Values estimated by a neural network for known or invented materials (not first-principles results):

| compound | space group | functional | effective mass of electrons [m₀] |
|---|---|---|---|
| NaY₆CuAt₂O₉ | P4̄m2, #115 | ML-r²SCAN | 0.5 |
| C₈H₈INO₂ | P1̄, #2 | ML-r2SCAN+rVV10 | 5 |
| C₁₀H₁₄N₈O₂ | P1̄, #2 | ML-r2SCAN+rVV10 | 5 |
| Sr5Ga2Ni3Mo4Ru6O40 | P-3m1 | ML-r2SCAN+U | 10 |
| PrIrH6 | R-3m | ML-r²SCAN | 0.6 |
| Ag₄Ge₄SbAs₃O₂₀ | C2/c, #15 | ML-r²SCAN | 0.4 |
| Rb₄ZnSi₂O₇ | P4̄, #81 | ML-r²SCAN | 0.5 |
| Co₂GeO₃ | P1̄, #2 | ML-r²SCAN | 2.0 |
| Sr₆HfB₂Sb₂O₈ | P6₃/mmc, #194 | ML-r²SCAN | 1.1 |
| As₂MgMnS₄Br₂ | C2/m, #12 | ML-r²SCAN | 0.8 |
| Mg₁₂NbCd₃SbO₁₉ | P3m1, #156 | ML-r²SCAN | 0.6 |
| ZrV2O5 | Cc | ML-r2SCAN+U | 11 |